Machine-learning estimates, not calculations

Within estimated HSE06, a Sr–Ge defect pair (SrCu–GeCu) in cuprite (cuprous oxide) is found to have a binding energy (Fermi level in the middle of the gap, isolated defects minus complex) of -0.26 eV.

Within surrogate r2SCAN, Fe migration by the interstitial mechanism in InGaZnO4 (P2/m) (ordered crystalline, charge 0) is found to have a migration barrier of 0.59 eV.

Sn on Al's site next to a vacancy of Al in wurtzite AlN (P63mc) was studied in ML-predicted HSE06 (remark: shallow levels aren't counted), where its trap level E_t − E_v (1+/2+) equals 0.22 eV.

Within estimated HSE06, a Fe–vacancy defect pair (Fe(i)–v(O)) in c-indium oxide (remark: shallow levels aren't counted) is found to have a trap level E_t − E_v (1+/2+) of 2.39 eV.

A Sn–P defect pair (SnSi–PGe) in zinc-blende SiGe (#216) (an ordered alloy) was studied in ML-estimated HSE06, where its binding energy (Fermi level in the middle of the gap, isolated defects minus complex) equals 0.19 eV.

Within surrogate HSE06, a Cr–K defect pair (Cr(i)–K(Zr)) in monoclinic zirconia is found to have a binding energy (neutral pair from neutral constituents, isolated defects minus complex) of 6.58 eV.

Within ML-estimated HSE06, vacancy-mediated Ni diffusion on the Ca sublattice in fluorite-type calcium fluoride (q = -2) is found to have a migration barrier of 1.78 eV.

Interstitial W diffusion in 3C-silicon carbide (q = +3) was studied in ML-predicted r2SCAN, where its migration barrier equals 2.34 eV.

Interstitial Mn diffusion in ordered zinc-blende GaInAs2 (q = +3) was studied in surrogate r2SCAN, where its migration barrier equals 0.84 eV.

Within estimated HSE06, a Ta–Si defect pair (TaTi–SiTi) in anatase titanium dioxide (remark: shallow levels aren't counted) is found to have a trap level E_t − E_v (1+/2+) of 0.58 eV.

N on O's site next to a vacancy of Zr in HfZrO4 (Pc) (an ordered alloy) was studied in ML-HSE06 (remark: shallow levels aren't counted), where its trap level E_t − E_v (1−/0) equals 2.52 eV.

Within estimated HSE06, a Mn–As defect pair (Mn(i)–As(In)) in zinc-blende indium phosphide is found to have a binding energy (Fermi level at the valence band maximum, isolated defects minus complex) of -0.8 eV.

Within estimated r2SCAN, interstitial Cu diffusion in rhombohedral lithium tantalate (q = 0) is found to have a migration barrier of 0.84 eV.

Vacancy-mediated Li diffusion on the B sublattice in zinc-blende boron nitride (q = -5) was studied in ML-estimated HSE06, where its migration barrier equals 2.99 eV.

Si migration by the interstitial mechanism in LaAlO3 (R-3c) (rhombohedral, charge +4) was studied in ML-r2SCAN, where its migration barrier equals 2.24 eV.

Within ML-predicted HSE06, interstitial Co next to interstitial Li in hexagonal La2O3 (P-3m1) is found to have a binding energy ((Co(i)-Li(i))²⁻ from Co(i)¹⁻ + Li(i)¹⁻, isolated defects minus complex) of 0.22 eV.

A Ca–C defect pair (CaGe–CO) in α-quartz germanium dioxide (#152) was studied in ML-predicted HSE06, where its binding energy ((C(O)-Ca(Ge))²⁺ from C(O)²⁺ + Ca(Ge)⁰, isolated defects minus complex) equals 5.29 eV.

Within surrogate HSE06, a Cu–Ga defect pair (Cu(i)–Ga(O)) in quartz (silica) (#154) (remark: shallow levels aren't counted) is found to have a trap level E_t − E_v (2−/0) of 6.77 eV.

Within surrogate HSE06, an O–Zn defect pair (O(i)–Zn(Ga)) in β-gallium oxide is found to have a binding energy ((Zn(Ga)-O(i))²⁺ from Zn(Ga)¹⁺ + O(i)¹⁺, isolated defects minus complex) of 0.43 eV.

Within estimated r2SCAN, As migration by the vacancy mechanism in ZrSiO4 (I41/amd) (zircon-type, on O's site, paired with a vacancy of O, charge +1) is found to have a migration barrier of 2.94 eV.

Within ML-predicted r2SCAN, Sb migration by the vacancy mechanism in AlAs (F-43m) (zinc-blende, on Al's site, paired with a vacancy of Al, charge -1) is found to have a migration barrier of 2.05 eV.

A vacancy–Si defect pair (VTi–SiSr) in antiferrodistortive strontium titanate was studied in ML-estimated HSE06 (remark: shallow levels aren't counted), where its trap level E_t − E_v (4−/2−) equals 3.28 eV.

Within estimated r2SCAN, interstitial Pd diffusion in corundum alumina (q = +3) is found to have a migration barrier of 3.18 eV.

Within ML-predicted HSE06, a Si–Mn defect pair (SiHf–MnHf) in hafnium oxide (HfO2) (#29) is found to have a binding energy ((Mn(Hf)-Si(Hf))¹⁺ from Mn(Hf)¹⁺ + Si(Hf)⁰, isolated defects minus complex) of 0.53 eV.

Within ML-predicted HSE06, a Sc–Mo defect pair (ScGa–MoGa) in wurtzite gallium nitride (remark: shallow levels aren't counted) is found to have a trap level E_t − E_v (1+/2+) of 1.53 eV.

Within ML-predicted HSE06, vacancy-mediated Ta diffusion on the Ga sublattice in zinc-blende gallium antimonide (q = +1) is found to have a migration barrier of 1.81 eV.

Within ML-estimated r2SCAN, vacancy-mediated Si diffusion on the Ge sublattice in diamond-cubic germanium (q = +1) is found to have a migration barrier of 1.14 eV.

A Ni–Nb defect pair (Ni(i)–Nb(Zn)) in wurtzite zinc oxide (#186) was studied in estimated HSE06, where its binding energy ((Nb(Zn)-Ni(i))³⁺ from Nb(Zn)²⁺ + Ni(i)¹⁺, isolated defects minus complex) equals -0.66 eV.

Within estimated HSE06, a Ni–Ni defect pair (Ni(i)–Ni(Ga)) in zinc-blende gallium phosphide (#216) (remark: shallow levels aren't counted) is found to have a trap level E_t − E_v (1−/0) of 0.93 eV.

Within ML-HSE06, a defect pair of interstitial vanadium and a substitutional Si impurity at the As site in zinc-blende gallium arsenide is found to have a binding energy ((Si(As)-vanadium(i))⁰ from Si(As)¹⁻ + vanadium(i)¹⁺, isolated defects minus complex) of 0.58 eV.

Vacancy-mediated Nb diffusion on the Zn sublattice in zinc-blende ZnS (q = -1) was studied in ML-r2SCAN, where its migration barrier equals 1.66 eV.

Within surrogate HSE06, a Ga–C defect pair (GaHf–CO) in hafnium silicate (HfSiO4) (#141) is found to have a binding energy (Fermi level at the valence band maximum, isolated defects minus complex) of 2.47 eV.